Estimated by a model fitted to DFT

At the ML-predicted HSE06 hybrid DFT level, an O self-interstitial next to substitutional In on the Cu site ($\mathrm{O_{i}}$–$\mathrm{In_{Cu}}$) in cuprite (red copper oxide) shows an association energy for Fermi level at the valence band maximum (energy released on pairing) of 0.05 eV.
At the ML-HSE06 hybrid DFT level, substitutional Se on the O site next to substitutional Na on the Sn site ($\mathrm{Se_{O}}$–$\mathrm{Na_{Sn}}$) in rutile tin(IV) oxide (P4$_{2}$/mnm, no. 136) shows an association energy for ($\mathrm{Na_{Sn}}$–$\mathrm{Se_{O}}$)[+2] formed from $\mathrm{Na_{Sn}}$[0] + $\mathrm{Se_{O}}$[+2] (energy released on pairing) of 4.87 eV.
According to surrogate HSE06 hybrid DFT, Mn in an interstitial position next to substitutional W on the Sc site ($\mathrm{Mn_{i}}$–$\mathrm{W_{Sc}}$) in C-type scandium sesquioxide has an association energy for Fermi level at the conduction band minimum (energy released on pairing) of 1.06 eV.
According to ML-estimated HSE06 hybrid DFT, C on O's site next to interstitial O in α-quartz SiO2 (P3221) has an association energy for neutral defects (energy released on pairing) of 4.55 eV.
At the surrogate HSE06 hybrid DFT level, the Hf vacancy next to substitutional Na on the Si site ($\mathrm{V_{Hf}}$–$\mathrm{Na_{Si}}$) in hafnon (hafnium(IV) silicate) shows an association energy for ($\mathrm{Na_{Si}}$–$\mathrm{V_{Hf}}$)[+1] formed from $\mathrm{Na_{Si}}$[+1] + $\mathrm{V_{Hf}}$[0] (energy released on pairing) of 3.55 eV.
At the ML-estimated HSE06 hybrid DFT level, substitutional Nb on the Al site next to substitutional B on the Al site ($\mathrm{Nb_{Al}}$–$\mathrm{B_{Al}}$) in α-aluminum(III) oxide shows an association energy for Fermi level at the conduction band minimum (energy released on pairing) of 0.79 eV.
At the ML-HSE06 hybrid DFT level, vanadium in an interstitial position next to substitutional Sc on the Zr site in monoclinic zirconium(IV) oxide shows an association energy for ($\mathrm{Sc_{Zr}}$–$\mathrm{vanadium_{i}}$)[−1] formed from $\mathrm{Sc_{Zr}}$[−1] + $\mathrm{vanadium_{i}}$[0] (energy released on pairing) of 0.25 eV.
At the surrogate HSE06 hybrid DFT level, substitutional Fe on the Ga site next to substitutional C on the O site ($\mathrm{Fe_{Ga}}$–$\mathrm{C_{O}}$) in β-gallium sesquioxide shows an association energy for ($\mathrm{C_{O}}$–$\mathrm{Fe_{Ga}}$)[−1] formed from $\mathrm{C_{O}}$[−1] + $\mathrm{Fe_{Ga}}$[0] (energy released on pairing) of 0.12 eV.
At the surrogate HSE06 hybrid DFT level, substitutional S on the O site next to substitutional Li on the Y site ($\mathrm{S_{O}}$–$\mathrm{Li_{Y}}$) in bixbyite yttrium sesquioxide shows an association energy for neutral defects (energy released on pairing) of 3.77 eV.
According to surrogate HSE06 hybrid DFT, Li in an interstitial position next to substitutional N on the C site ($\mathrm{Li_{i}}$–$\mathrm{N_{C}}$) in 4H-carborundum has an association energy for Fermi level at the valence band maximum (energy released on pairing) of -0.47 eV.
At the ML-HSE06 hybrid DFT level, substitutional In on the Ga site next to substitutional Al on the Ga site ($\mathrm{In_{Ga}}$–$\mathrm{Al_{Ga}}$) in ZB gallium monoarsenide shows an association energy for neutral defects (energy released on pairing) of -0.01 eV.
At the estimated HSE06 hybrid DFT level, substitutional Sb on the Sr site next to substitutional F on the O site ($\mathrm{Sb_{Sr}}$–$\mathrm{F_{O}}$) in tetragonal strontium titanium trioxide (I4/mcm, no. 140) shows an association energy for ($\mathrm{F_{O}}$–$\mathrm{Sb_{Sr}}$)[+4] formed from $\mathrm{F_{O}}$[+1] + $\mathrm{Sb_{Sr}}$[+3] (energy released on pairing) of -0.05 eV.